a-HfO2 with a Mo3Os overlayer
functional: ML-DFT-r2SCAN
remark: a learned potential made the glass; this method failed a lab check
eWF: 3.92 eV

a-ZrO2 with a crystalline NbTaN2 overlayer
functional: ML-DFT-r2SCAN
remark: a learned potential made the glass; this method failed a lab check
eWF: 3.89 eV

amorphous Ge50Ta35Hf12Si3 oxide
functional: ML-r2SCAN+rVV10
remark: a learned potential made the glass
elastic modulus (E): 71 GPa

Ta2V3Ge [P6_3/mmc]
functional: ML-DFT-r2SCAN
formation enthalpy: -0.27 eV/atom